Estimated by a model fitted to DFT

Ta(i)^+1 in BAs (zinc-blende) was studied in ML-estimated r2SCAN, where its rate-limiting migration barrier equals 2.57 eV.

Cr migration by the interstitial mechanism in GaN (P63mc) (wurtzite, charge +2) was studied in ML-HSE06, where its kinetic barrier to long-range diffusion equals 1.62 eV.

Within estimated r2SCAN, Sr_Si–V_Si pair in the -2 charge state in SiC (F-43m) (3C) is found to have a diffusion barrier of 4.23 eV.

Ta_int in charge state +3 in Al2O3 (R-3c) (corundum) was studied in ML-estimated r2SCAN, where its migration enthalpy equals 3.43 eV.

Within surrogate r2SCAN, F hopping via vacancies in CdTe (F-43m) (zinc-blende, on Te's site, paired with a vacancy of Te, charge +1) is found to have an energy barrier for diffusion (excluding formation) of 1.54 eV.